Estimated by a model fitted to DFT

Task: estimate the ML-predicted r2SCAN+rVV10 result for BaMoO₃(100)/AgInTe₂(001) (remark: this method failed a lab check: work of separation).
Answer: work of separation 0.91 J/m2

Q: What does ML-predicted r2SCAN+rVV10 give for LaCuO₃(01-12)/V₃B₂(201)?
A: The work of separation is 6.39 J/m2.

Task: estimate the ML-predicted r2SCAN+rVV10 result for Ta(100)/Nb₃Si₂(110).
Answer: work of separation 5.03 J/m2

Q: What does ML-predicted r2SCAN+rVV10 give for LaRh(010)/KTaO₃(100) (remark: this method failed a lab check: work of separation)?
A: The work of separation is 0.87 J/m2.